Estimates from a network trained on simulations for known or invented materials (not calculations).

crystal	method	remark	CBO (barrier for electrons) [eV]
amorphous Si2B2O7/GaN insulator-semiconductor interface	ML-r²SCAN with hybrid band edges	a learned potential made the glass; this method failed a lab check	4.44
amorphous Hf0.7Ta0.3O1.56N0.39/SiGe3 insulator-semiconductor interface	ML-r²SCAN with hybrid band edges	a learned potential made the glass; this method failed a lab check	1.44
amorphous Hf0.9Be0.1O1.9/InAlAs2 insulator-semiconductor interface	ML-r²SCAN with hybrid band edges	a learned potential made the glass; this method failed a lab check	1.91
amorphous Ti0.8Al0.2O1.1/GaN insulator-semiconductor interface	ML-r²SCAN with hybrid band edges	a learned potential made the glass; this method failed a lab check	0.76
amorphous B0.6Zr0.4O1.24N0.31/4H-SiC insulator-semiconductor interface	ML-r²SCAN with hybrid band edges	a learned potential made the glass; this method failed a lab check	0.99
amorphous Si0.8La0.2O1.9/monolayer MoS2 insulator-semiconductor interface	ML-r²SCAN with hybrid band edges	a learned potential made the glass; this method failed a lab check	3.01
amorphous Zr0.9Sn0.1O2 on 3C-SiC	ML-r²SCAN with hybrid band edges	a learned potential made the glass; this method failed a lab check	1.64
amorphous Be0.6Ni0.4O0.73N0.18 on monolayer MoTe2	ML-r²SCAN with hybrid band edges	a learned potential made the glass; this method failed a lab check	1.73
amorphous Al0.8Tm0.2O1.5/4H-SiC insulator-semiconductor interface	ML-r²SCAN with hybrid band edges	a learned potential made the glass; this method failed a lab check; 4f levels left out	0.90
amorphous Ta0.9Sr0.1O2.35 on 4H-SiC	ML-r²SCAN with hybrid band edges	a learned potential made the glass; this method failed a lab check	0.34
amorphous La0.8Hf0.2O1.37N0.15 on GaN	ML-r²SCAN with hybrid band edges	a learned potential made the glass; this method failed a lab check	1.49
amorphous Si0.6Zr0.4O1.71N0.19 on SiGe	ML-r²SCAN with hybrid band edges	a learned potential made the glass; this method failed a lab check	2.25
amorphous MgO0.86N0.1/monolayer WS2 insulator-semiconductor interface	ML-r²SCAN with hybrid band edges	a learned potential made the glass; this method failed a lab check	2.22
amorphous La0.6Hf0.4O1.7/InGaAs2 insulator-semiconductor interface	ML-r²SCAN with hybrid band edges	a learned potential made the glass; this method failed a lab check	2.88
amorphous Sm0.9Si0.1O1.55 on GaN	ML-r²SCAN with hybrid band edges	a learned potential made the glass; this method failed a lab check; 4f levels left out	1.58
amorphous P0.7La0.3O2.2/monolayer MoS2 insulator-semiconductor interface	ML-r²SCAN with hybrid band edges	a learned potential made the glass; this method failed a lab check	3.50
amorphous Ta0.8Sc0.2O2.3/In2AsP insulator-semiconductor interface	ML-r²SCAN with hybrid band edges	a learned potential made the glass; this method failed a lab check	2.39
amorphous Zr0.7Ti0.3O2/4H-SiC insulator-semiconductor interface	ML-r²SCAN with hybrid band edges	a learned potential made the glass; this method failed a lab check	-0.04
amorphous Cu0.6La0.4O1.2/4H-SiC insulator-semiconductor interface	ML-r²SCAN with hybrid band edges	a learned potential made the glass; this method failed a lab check	-0.24
amorphous B0.7Al0.3O1.5/InP insulator-semiconductor interface	ML-r²SCAN with hybrid band edges	a learned potential made the glass; this method failed a lab check	4.56
amorphous Hf2Nb2O9/monolayer WSe2 insulator-semiconductor interface	ML-r²SCAN with hybrid band edges	a learned potential made the glass; this method failed a lab check	0.14
amorphous TaScO4 on GaN	ML-r²SCAN with hybrid band edges	a learned potential made the glass; this method failed a lab check	1.60
amorphous HfO2/SiGe insulator-semiconductor interface	ML-r²SCAN with hybrid band edges	a learned potential made the glass; this method failed a lab check	2.03
amorphous Ti0.7Sc0.3O1.85/4H-SiC insulator-semiconductor interface	ML-r²SCAN with hybrid band edges	a learned potential made the glass; this method failed a lab check	-0.32